crystal; space group; theory; max. plasma freq. [eV]
Fe8RhAs2; C2/m, No. 12; ML-DFT-r2SCAN; 4.0
TaNb2Ge2C2; P6/mmm, No. 191; ML-DFT-r2SCAN; 5.6
Ba2La2Pd3; P1, No. 1; ML-DFT-r2SCAN; 2.2
CuTe; P63/mmc; ML-DFT-r2SCAN; 5.7
Mg2Rh4Zn2Be; I4/mmm, No. 139; ML-DFT-r2SCAN; 6.1
La2Ni3CuGa4; P-4m2, No. 115; ML-DFT-r2SCAN; 4.7
Ca2SrMg4Sn3; P-4m2, No. 115; ML-DFT-r2SCAN; 2.9
Mo6SiO2; I4mm, No. 107; ML-DFT-r2SCAN; 4.3
Ca2HfGa4Al3; P-4m2, No. 115; ML-DFT-r2SCAN; 4.8
Sr3Pt8Li; R3m, No. 160; ML-DFT-r2SCAN; 4.3
Hf8Ta3Cr6Au5C9; P3m1, No. 156; ML-DFT-r2SCAN; 2.5
ScMnRuY2; I-4m2, No. 119; ML-DFT-r2SCAN; 2.2